Estimated by a model fitted to DFT

formula  space group  system  functional  remark  result
tetragonal SrTiO3  -  Mg_Ti substitution next to substitutional N on the O sublattice  ML-estimated HSE06  -  defect-pair binding energy for Mg_Ti(-2) + N_O(-1) → Mg_Ti–N_O(-3) -0.38 eV
HfZrO4  Pc  Sc occupying one Zr site directly beside a single Al atom replacing Zr, an ordered alloy  ML-predicted HSE06  shallow levels aren't counted  transition level above valence band (0/-2) 1.5 eV
β-Ga2O3  -  1NN complex of the Mo-on-Ga substitution with a vacancy on the Ga sublattice  ML-estimated HSE06  -  binding energy of the 0 complex 2.97 eV
2H-MoS2  -  Li on Mo's site next to Y on Mo's site  ML-predicted HSE06  -  binding energy (positive if they attract) (Li_Mo(0) + Y_Mo(-1) + h⁺ → Li_Mo–Y_Mo(0)) 1.25 eV
sapphire (Al2O3)  -  Hf_Al substitution next to an extra, interstitial N atom  ML-estimated HSE06  shallow levels aren't counted  +1/0 ionization level above the VBM 2.73 eV
InGaZnO4  P2/m  complex of beryllium in place of one zinc atom and iron on the indium site, an ordered alloy  ML-estimated HSE06  -  energy lowering upon pairing, Be_Zn(0) + Fe_In(0) → Be_Zn–Fe_In(0) -0.02 eV
4H-SiC  P63mc  O on C's site next to interstitial K  surrogate HSE06  -  Fermi-level-dependent binding energy at mid-gap -0.28 eV
WS2  -  Cu interstitial with charge 0, bulk 2H  surrogate r2SCAN  -  migration barrier 0.64 eV
monoclinic ZrO2  -  single W atom replacing Zr adjacent to one Nb atom in place of a host Zr atom  ML-predicted HSE06  -  binding energy (positive if they attract) (Nb_Zr(-1) + W_Zr(-1) → Nb_Zr–W_Zr(-2)) -0.08 eV
diamond cubic Si  Fd-3m  interstitial Fe directly beside one Cr atom in an interstitial position  surrogate HSE06  shallow levels aren't counted  E(+1/0) − E_VBM 1.03 eV
wurtzite GaN  -  S on N's site next to interstitial Cu  surrogate HSE06  -  neutral-state association energy 0.91 eV
monoclinic HfO2  -  nearest-neighbour configuration of the Zr_Hf substitutional defect and the Li_Hf substitutional defect  ML-predicted HSE06  -  binding energy (positive if they attract) (Li_Hf(+1) + Zr_Hf(0) → Li_Hf–Zr_Hf(+1)) 0.01 eV
MgO  Fm-3m  C on O's site next to interstitial H  ML-predicted HSE06  shallow levels aren't counted  E(+7/+5) − E_VBM 0.32 eV
diamond (C)  -  N-on-C substitution paired with Re at a site normally held by C at nearest-neighbour distance  ML-HSE06  shallow levels aren't counted  ε(+3/+2) referenced to the valence band edge 0.44 eV
h-BN  P63/mmc  nearest-neighbour pair of Ta on the B sublattice and In substituting for B  ML-estimated HSE06  shallow levels aren't counted  ε(+2/+1) above the valence band maximum 2.18 eV
zircon-type HfSiO4  -  first-neighbour pair formed by one Y atom in place of a host Hf atom and interstitial Fe  surrogate HSE06  -  binding energy (positive if they attract) (Y_Hf(-1) + Fe_i(+2) → Y_Hf–Fe_i(+1)) 1.03 eV